Surrogate-model predictions

Calculations on a complex of interstitial K and Ga on a lattice site in diamond-cubic germanium with ML-estimated HSE06 yield a binding energy of the complex (neutral defects, positive = bound) of 1.17 eV. Calculations on a complex of interstitial Li and interstitial Co in monoclinic hafnium(IV) oxide [P21/c, No. 14] with surrogate HSE06 yield a binding energy of the complex ((Co_{i}-Li_{i})^+2 formed from Co_{i}^+1 + Li_{i}^+1, positive = bound) of -0.07 eV. With ML-predicted HSE06, we obtain for I on O's site next to Zr on In's site in bixbyite In2O3 [Ia-3] a binding energy of the complex (neutral defects, positive = bound) of -0.42 eV. Calculations on B on C's site next to interstitial Cl in 3C-SiC [F-43m] with ML-estimated HSE06 (remark: shallow levels aren't counted) yield an E(+2/+1) - E_VBM of 0.25 eV.